Estimated by a model fitted to DFT

[surrogate r²SCAN+rVV10] GaO₂H(100) (Pnma) with a Ti₂GaC(101̄0) (P6₃/mmc) overlayer (remark: this method failed a lab check: work of separation): separation work = 1.3 J m-2
[surrogate r²SCAN+rVV10] interface between Cu₃Au(111) and rutile-type GeO₂(110) (remark: this method failed a lab check: a work of adhesion's change between two substrates): ideal work of separation (W_sep) = 1.1 J m-2
[surrogate r²SCAN+rVV10] RuO₂(101) (P4₂/mnm) with a TaS₂(0001) (P6₃/mmc) overlayer: separation work = 0.44 J m-2
[surrogate r²SCAN+rVV10] InS(100) (Pnnm) with a BaTiO₃(010) (Amm2) overlayer: separation work = 0.53 J m-2
[surrogate r²SCAN+rVV10] MgPd(111) (Pm3̄m) with a Cu₃Al(100) (Pmmn) overlayer: separation work = 2.79 J m-2
[surrogate r²SCAN+rVV10] ZnGa₂Se₄(001) (I4̄) with an Y₂C₃(100) (I4̄3d) overlayer (remark: this method failed a lab check: work of separation): separation work = 2.59 J m-2
[surrogate r²SCAN+rVV10] interface between Zn(0001) and Ni₂Si(101) (remark: this method has passed no lab check, and failed one on pairs that react): ideal work of separation (W_sep) = 2.43 J m-2
[surrogate r²SCAN+rVV10] interface between La(001) and CaWO₄(112) (remark: this method failed a lab check: a work of adhesion's change between two substrates): ideal work of separation (W_sep) = 1.19 J m-2
[surrogate r²SCAN+rVV10] ZnCO₃(101̄4) (R3̄c) with a CaTi₂O₄(001) (Cmcm) overlayer (remark: this method failed a lab check: work of separation): separation work = 1.7 J m-2
[surrogate r²SCAN+rVV10] Nb₄N₅(100) (I4/m) with an In(101) (I4/mmm) overlayer: separation work = 1.36 J m-2
[surrogate r²SCAN+rVV10] BaS₃(100) (P4̄2₁m) with a Hf₂Si(211) (I4/mcm) overlayer (remark: this method failed a lab check: work of separation): separation work = 2.83 J m-2
[surrogate r²SCAN+rVV10] Hf₂Te(001) (C2/m) with a Sr₂Nb₅O₉(001) (P4/mmm) overlayer: separation work = 1.08 J m-2
[surrogate r²SCAN+rVV10] Sb₂Se₃(101) (Pnma) with a Ti₃InN(100) (Pm3̄m) overlayer (remark: this method failed a lab check: work of separation): separation work = 2.09 J m-2
[surrogate r²SCAN+rVV10] LaRu₂(110) (Fd3̄m) with a SrSn(111) (Cmcm) overlayer: separation work = 1.98 J m-2
[surrogate r²SCAN+rVV10] PdSe₂(001) (Pbca) with a Te(101̄0) (P3₁21) overlayer: separation work = 0.38 J m-2
[surrogate r²SCAN+rVV10] Imm2 Cu2SnTe3(010) on I-42d CuAlTe2(110) (remark: this method failed a lab check: work of separation): separation work = 0.93 J m-2
[surrogate r²SCAN+rVV10] VFeSb(110) (F4̄3m) with a SrHg(100) (Pm3̄m) overlayer (remark: this method failed a lab check: work of separation): separation work = 2.09 J m-2
[surrogate r²SCAN+rVV10] Ti₃InN(100) (Pm3̄m) with a TaTe₄(100) (P4/mcc) overlayer: separation work = 2.15 J m-2
[surrogate r²SCAN+rVV10] P63/mcm Sc5Si3(10-10) on P-6m2 WN(10-10): separation work = 2.96 J m-2
[surrogate r²SCAN+rVV10] P63/mmc Er(10-10) on P63/mmc Mg(10-10): separation work = 1.81 J m-2
[surrogate r²SCAN+rVV10] AlSb(100) (F4̄3m) with a Ba₂ZrO₄(001) (I4/mmm) overlayer: separation work = 1.44 J m-2
[surrogate r²SCAN+rVV10] R-3m Sr2NBr(0001) on P21/m In6S7(101): separation work = 0.54 J m-2
[surrogate r²SCAN+rVV10] KDyS₂(0001) (R3̄m) with a RbTbSe₂(112̄0) (R3̄m) overlayer: separation work = 0.41 J m-2
[surrogate r²SCAN+rVV10] Bi(0001) (R3̄m) with a WSi₂(110) (I4/mmm) overlayer: separation work = 1.51 J m-2
[surrogate r²SCAN+rVV10] P63mc BeO(11-20) on P-421m BaSe3(100): separation work = 0.31 J m-2
[surrogate r²SCAN+rVV10] interface between TiN(001) and PtCoO₂(011̄2) (remark: this method has passed no lab check, and failed one on pairs that react): ideal work of separation (W_sep) = 1.99 J m-2
[surrogate r²SCAN+rVV10] ScRh₃(100) (Pm3̄m) with a ZrPtGe(001) (Pnma) overlayer: separation work = 4.47 J m-2
[surrogate r²SCAN+rVV10] Nb₃Al₂C(110) (P4₁32) with a DyH₂(110) (Fm3̄m) overlayer: separation work = 2.38 J m-2
[surrogate r²SCAN+rVV10] P4/mbm RbAlF4(001) on R-3 BaSnF6(10-10): separation work = 0.19 J m-2
[surrogate r²SCAN+rVV10] Pnma Co2Si(100) on P-3m1 TiSe2(0001): separation work = 1.8 J m-2
[surrogate r²SCAN+rVV10] NbAu₂(101̄0) (P6/mmm) with a Ru(101̄1) (P6₃/mmc) overlayer: separation work = 5.45 J m-2
[surrogate r²SCAN+rVV10] Pm-3m MgAu(111) on P-3m1 MgI2(0001) (remark: this method failed a lab check: work of separation): separation work = 0.3 J m-2